At the ML-DFT-r2SCAN level, triclinic Sr₁₃Ca₂ in P1̄ shows a plasma frequency of 2.12 eV.
At the ML-r²SCAN+rVV10 with HSE06 band edges level, the HfSe₂(0001)/Bi₂Te₃(0001) heterointerface shows a valence offset (film less substrate) of -0.38 eV.
At the ML-r²SCAN+rVV10 level, amorphous Ti66Nb21Cu7Ge6 oxide (remark: a learned potential made the glass) shows a formation energy of -3.01 eV/atom.
According to ML-DFT-r2SCAN, tetragonal Mg₄Ag₃Al in P4/mmm has a plasma frequency of 7.26 eV.
According to ML-r²SCAN+rVV10, the (10-1) surface of CuCd3InS5 in C2 has an ionization energy of 5.45 eV.
According to ML-r²SCAN+U, a neutral missing oxygen atom (v_{O}) in monoclinic LiPa₂TaO₈ in P2 (O-rich regime) has a defect formation energy of 5.53 eV.
According to ML-DFT-HSE06, the (010) surface of BaDyTm3SbBrO9 in Cc (from the bulk band edges) (remark: 4f levels left out) has an ionization energy of 6.97 eV.
According to ML-DFT-r2SCAN, amorphous Al₂O₃ with a largely disordered LuRu metal gate, with 4.5 interfacial O atoms per nm² (remark: a learned potential made the glass; this method failed a lab check) has an effective work function of 3.50 eV.
At the ML-r²SCAN+rVV10 level, the (101) face of monoclinic CaIn₆Te₁₀ in C2 shows an ionization energy of 5.53 eV.
At the ML-DFT-r2SCAN level, the (112̄2) face of hexagonal BaCN₂ in P6₃/mmc shows a surface energy of 0.44 J/m2.
According to ML-DFT-PBEsol, tetragonal Ti₂Pd₉Bi in P4/mmm has a bulk modulus of 186 GPa.
According to ML-DFT-HSE06, BaNi4Mo2IrO12 in P312 has an estimated band gap of 1.66 eV.